Q: What does ML-r2SCAN+rVV10 give for 2L-TaFeTe4 (remark: this method failed a lab check)?
A: The work of separation is 0.360 J/m².

Q: What does ML-r2SCAN+rVV10 give for 2L-InTeI (remark: this method failed a lab check)?
A: The work of separation is 0.197 J/m².